Surrogate-model predictions

- lanthanum phosphate (001) (monazite type)/tin(100) interface: estimated r²SCAN+rVV10 (remark: this method failed a lab check: a work of adhesion's change between two substrates) work of separation (WoS) 0.5 J/m²
- film of L12 ScRh₃(110) on cubic yttrium monoselenide (100): estimated r²SCAN+rVV10 work of interfacial separation 2.7 J/m²
- Ir(001) on TaSi2(0001) (C40 structure): estimated r²SCAN+rVV10 (remark: this method has passed no lab check, and failed one on pairs that react) work of separation (WoS) 5.7 J/m²
- film of hexagonal magnesium(101̄0) on orthorhombic zirconium digermanide (001): estimated r²SCAN+rVV10 work of interfacial separation 1.6 J/m²
- dimolybdenum carbide (101) (ζ-Fe2N type)/titanium nitride (001) interface: estimated r²SCAN+rVV10 (remark: this method has passed no lab check, and failed one on pairs that react) work of separation (WoS) 3.2 J/m²
- Pm-3m LaPd3(110) on P63/mmc InGaO3(11-20): estimated r²SCAN+rVV10 (remark: this method failed a lab check: work of separation) work of interfacial separation 2.6 J/m²
- film of β′-TaRu(101) on monoclinic zirconium triselenide (001): estimated r²SCAN+rVV10 (remark: this method failed a lab check: work of separation) work of interfacial separation 2.5 J/m²
- P4/mmm FePt(100) on Fm-3m Rb2Se(110): estimated r²SCAN+rVV10 (remark: this method failed a lab check: work of separation) work of interfacial separation 1 J/m²
- film of hexagonal Mo₂GaC(0001) on C15 ZrW₂(111): estimated r²SCAN+rVV10 work of interfacial separation 6.5 J/m²
- film of cubic CoGa(110) on cubic SrMg(100): estimated r²SCAN+rVV10 work of interfacial separation 2.3 J/m²
- film of fcc silver(110) on rhombohedral TlErS₂(0001): estimated r²SCAN+rVV10 (remark: this method failed a lab check: work of separation) work of interfacial separation 0.5 J/m²
- film of cubic cobalt aluminide (110) on orthorhombic lanthanum scandate (001): estimated r²SCAN+rVV10 (remark: this method failed a lab check: work of separation) work of interfacial separation 1.7 J/m²
- Fm-3m Pt(111) on Cmcm YGe(111): estimated r²SCAN+rVV10 work of interfacial separation 3.7 J/m²
- film of hexagonal tungsten carbide (101̄0) on cubic lanthanum monosulfide (100): estimated r²SCAN+rVV10 work of interfacial separation 2.6 J/m²
- molybdenum dioxide (100) (tugarinovite type)/lanthanum(111) interface: estimated r²SCAN+rVV10 (remark: this method has passed no lab check, and failed one on pairs that react) work of separation (WoS) 2.6 J/m²
- film of orthorhombic titanium monosilicide (001) on cubic zirconia(111): estimated r²SCAN+rVV10 (remark: this method failed a lab check: work of separation) work of interfacial separation 1.7 J/m²
- film of C15 YNi₂(111) on orthorhombic ruthenium diphosphide (001): estimated r²SCAN+rVV10 (remark: this method failed a lab check: work of separation) work of interfacial separation 3.5 J/m²
- film of hexagonal Ta₅N₆(0001) on cubic SrMg(111): estimated r²SCAN+rVV10 work of interfacial separation 2.2 J/m²
- film of hexagonal technetium(0001) on tetragonal silver indium sulfide (110): estimated r²SCAN+rVV10 (remark: this method failed a lab check: work of separation) work of interfacial separation 2.2 J/m²
- film of hexagonal cobalt(0001) on tetragonal bismuth oxybromide (001): estimated r²SCAN+rVV10 (remark: this method failed a lab check: work of separation) work of interfacial separation 0.4 J/m²
- film of hexagonal titanium(0001) on tetragonal Ca₄Sb₂O(001): estimated r²SCAN+rVV10 (remark: this method failed a lab check: work of separation) work of interfacial separation 1.5 J/m²
- film of rock-salt lithium hydride (100) on half-Heusler VFeSb(100): estimated r²SCAN+rVV10 work of interfacial separation 1.3 J/m²
- Pnma LaFeO3(110) on I41/amd SrCu2O2(100): estimated r²SCAN+rVV10 work of interfacial separation 1.4 J/m²
- film of orthorhombic LiC(011) on cubic strontium fluoride (111): estimated r²SCAN+rVV10 work of interfacial separation 0.5 J/m²